# Neural-network predictions for materials that may not exist

Formula; Functional; Remark; Schottky barrier Φn [eV]
Zr₂Ag/O-terminated diamond(111) stack; ML-r²SCAN with HSE06 band edges; this method failed a lab check; 3.8